Estimates, from a fitted model

For each compound: ML-estimated polycrystalline Poisson's ratio; ML-estimated formation enthalpy [eV/atom]; ML-estimated mean atomic volume [Å³/atom]
La2.8Ho0.2NbO7 0.27 -3.60 14.84
monoclinic HfBr4 (C2/c) 0.27 -1.58 32.5
Fe3I2Br11 0.27 -0.48 32.4
Rh2Se3 0.29 -0.46 17.83
SbBr5 0.27 -0.47 36.6
Cd3Ga7Ag3S15 0.33 -0.77 22.1
Zn6Al2N6H 0.30 -0.62 11.73
BH2C4N4 0.34 0.14 13.64